compound & space group & case & functional & remark & result \\
\hline
amorphous Al77La23 oxynitride with 59% N & - & - & ML-r2SCAN with HSE06's shift & a learned potential made the glass; this method failed a lab check & predicted optical band gap (Tauc) 3.90 eV \\
C₁₆H₁₆Cl₄O₆Se₂ & P1̄, triclinic & - & ML-r2SCAN+rVV10 & - & mh* 5.4 m_0 \\
Ba₃TiLu₂O₉ & P3m1, trigonal & - & ML-r2SCAN+U and HSE06 & - & static εr 28.1 \\
non-crystalline Te-As-Ga (24 at.% As and 9 at.% Ga, balance Te) & - & - & ML-r2SCAN+D3 & a learned potential made the glass & formation energy E_f 0.03 eV atom⁻¹ \\
Ge8Te7Se & R3m & Sb on Ge's site, in the growth that favours it most & ML-r2SCAN+rVV10 with HSE06 band edges & further charges may be stable & E_form (EF at midgap) 0.60 eV \\
Ag & Fm3̄m, cubic & dilute-limit Al incorporation & ML-DFT-r2SCAN & - & solution energy relative to the elemental solute -0.16 eV \\
Ba₄NbCu₇Si₂Ag(311̄) & P2/m, monoclinic & - & an ML model of the study of adsorption in HSE06+D4 (starting from r2SCAN's structures) & - & ΔE_ads(CO) at the HSE06-D4 level -2.02 eV \\
LaOs2 on AlSb(001) & - & - & ML-DFT-r2SCAN & - & interfacial energy -0.58 J m⁻² \\
BaSr₃BiSb₃P₄(110) & F4̄3m, cubic & - & ML-DFT-r2SCAN & - & work function Φ 3.63 eV \\
Hf₃Zr₂Ge₅O₂₀ & C2/m, monoclinic & - & ML-r2SCAN+U & - & predicted band-gap energy 4.58 eV \\
amorphous As64Y36 oxynitride with 28% N & - & - & an ML model of a learned potential & - & ρ 4.65 g/cm^3 \\
La₃Ag₄Zn₄ & Immm, orthorhombic & - & ML-DFT-r2SCAN & - & B0 67 GPa \\
BeP2 & C2/c & Pt on P's site & ML-DD-RSH-CAM & further charges may be stable & (0/-) level relative to the valence band maximum 1.12 eV \\
ScN & Fm3̄m, cubic & point defect Gaᵢ, under the most favorable growth conditions for the defect & ML-r2SCAN with HSE06 band edges & further charges may be stable & E_form (EF at midgap) 4.95 eV \\
solid solution of sulfur in copper at a temperature of 400 K & - & - & ML-DFT-r2SCAN & - & GB segregation free energy -1.04 eV \\
silicon(100) contacted by Hf₅Si₃, with interfacial Ti & - & - & ML-DFT-r2SCAN & - & interfacial energy 0.72 J m⁻² \\
SrLaGa3O7 & Cmm2 & Ti on Ga's site, in the growth that favours it most & ML-r2SCAN with HSE06 band edges & further charges may be stable & E_form (EF at midgap) -0.60 eV \\
KCa3H3I4 & Pm & - & ML-r2SCAN+rVV10 & - & predicted band-gap energy 3.98 eV \\
DyAgSnHg₃H₂ & Cm, monoclinic & - & ML-DFT-PBEsol & 4f levels left out & predicted band-gap energy 0.00 eV \\
YNiRh2Ga4 & R-3m & - & ML-DFT-PBEsol & - & room-temperature resistivity 23.8 μΩ·cm \\
Sr₃GaSb₃(001) & Cmce, orthorhombic & - & ML-r2SCAN+rVV10 & - & specific surface energy 0.51 J m⁻² \\
lutetium oxide (110) deposited on copper gallium sulfide (110), fit 3 & - & - & ML-r2SCAN+rVV10 with HSE06 band edges & - & valence-band offset (Lu₂O₃ minus CuGaS₂) -2.37 eV \\
Co₂Cu₃Pt₃Au₂(110) & P4̄m2, tetragonal & - & ML-DFT-r2SCAN & - & hydrogen adsorption energy calculated with the r²SCAN functional -0.47 eV \\
Rb₂Al₂Sb₃ & C2/m, monoclinic & - & ML-r2SCAN+rVV10 & - & B0 26.4 GPa \\
Ho₄TeSe₃ & P6̄, hexagonal & neutral point defect V_Ho, μ_Ho at the Ho-rich limit & ML-DFT-r2SCAN & - & defect formation energy 0.59 eV \\
amorphous Mg65Sb35 oxide & - & - & ML-DFT-r2SCAN & a learned potential made the glass & formation energy E_f -2.44 eV atom⁻¹ \\
β-Ba₂TiO₄ & - & point defect Cr_Ti & ML-DFT-HSE06 & further charges may be stable & (+/0) level relative to the valence band maximum 2.56 eV \\
Zn₆Se₅Te & C2/m, monoclinic & point defect S_Se & ML-DFT-HSE06 & further charges may be stable & (+/0) level relative to the valence band maximum 0.01 eV \\
Mg₈PtZn₂ & Cm, monoclinic & - & ML-DFT-r2SCAN & - & predicted band-gap energy 0.00 eV \\
Si39BC39As & P1 & - & ML-DFT-r2SCAN & - & ε_elec from r2SCAN 6.78 \\
Hg2SiTe4 & I-42m & (001) surface & ML-r2SCAN+rVV10 & - & specific surface energy 0.29 J m⁻² \\
CaCuZn4 & P-6m2 & - & ML-DFT-r2SCAN & - & predicted band-gap energy 0.00 eV \\